Estimates from a network trained on simulations for real and hypothetical materials:

When La2PdSi3 (space group R-3m) is calculated with ML-DFT (r2SCAN), the volume-normalized absorption cross section of a small nanosphere in water (700–1350 nm) is 4.92 μm²/μm³.
We ran ML-DFT (r2SCAN) on Sc4PdN (space group C2/c) and found that its volume-normalized absorption cross section of a small nanosphere in water (700–1350 nm) is 7.36 μm²/μm³.
When Ba3Ti3SiAs2 (space group P-62m) is calculated with ML-DFT (r2SCAN), the volume-normalized absorption cross section of a small nanosphere in water (700–1350 nm) is 6.53 μm²/μm³.
We ran ML-DFT (r2SCAN) on ScZrZn2 (space group P4/mmm) and found that its volume-normalized absorption cross section of a small nanosphere in water (700–1350 nm) is 4.92 μm²/μm³.
When AlSr (space group P4/mmm) is calculated with ML-DFT (r2SCAN), the volume-normalized absorption cross section of a small nanosphere in water (700–1350 nm) is 6.43 μm²/μm³.
We ran ML-DFT (r2SCAN) on LaYRhGa (space group F-43m) and found that its volume-normalized absorption cross section of a small nanosphere in water (700–1350 nm) is 7.87 μm²/μm³.
When La2Pd3P (space group Fmmm) is calculated with ML-DFT (r2SCAN), the volume-normalized absorption cross section of a small nanosphere in water (700–1350 nm) is 5.29 μm²/μm³.
We ran ML-DFT (r2SCAN) on Sc10Nb5Sn9Ge3 (space group P3c1) and found that its volume-normalized absorption cross section of a small nanosphere in water (700–1350 nm) is 4.74 μm²/μm³.
We ran ML-DFT (r2SCAN) on Ca6Al8GaAuSe2 (space group Cmmm) and found that its volume-normalized absorption cross section of a small nanosphere in water (700–1350 nm) is 4.68 μm²/μm³.
When Y4RhS3 (space group Cmmm) is calculated with ML-DFT (r2SCAN), the volume-normalized absorption cross section of a small nanosphere in water (700–1350 nm) is 13.8 μm²/μm³.
We ran ML-DFT (r2SCAN) on Mg3Pt12Al (space group P4/mmm) and found that its volume-normalized absorption cross section of a small nanosphere in water (700–1350 nm) is 4.65 μm²/μm³.
When RaAs3 (space group C2/m) is calculated with ML-r2SCAN+rVV10, the volume-normalized absorption cross section of a small nanosphere in water (700–1350 nm) is 1.69 μm²/μm³.
We ran ML-r2SCAN+rVV10 on Sr3Ac3PC2 (space group P-4m2) and found that its volume-normalized absorption cross section of a small nanosphere in water (700–1350 nm) is 11.2 μm²/μm³.
We ran ML-DFT (r2SCAN) on La2Ni4Al3Ge (space group P-4m2) and found that its volume-normalized absorption cross section of a small nanosphere in water (700–1350 nm) is 5.91 μm²/μm³.
When O3Au3Ga2 (space group Cmcm) is calculated with ML-DFT (r2SCAN), the volume-normalized absorption cross section of a small nanosphere in water (700–1350 nm) is 8.55 μm²/μm³.
When Hf3Ta3CuAgN2 (space group Cmcm) is calculated with ML-DFT (r2SCAN), the volume-normalized absorption cross section of a small nanosphere in water (700–1350 nm) is 4.66 μm²/μm³.